Rough figures, taken from calculations and perturbed at random

[approximate HSE06] polar orthorhombic HfO2, Zr-on-Hf substitution with Sr at a site normally held by Hf as its nearest neighbour (remark: the host may rearrange around Sr_Hf–Zr_Hf(+2); the host may rearrange around Sr_Hf(+2)): fixed-charge binding energy for Sr_Hf(+2) + Zr_Hf(0) → Sr_Hf–Zr_Hf(+2) = 0.06 eV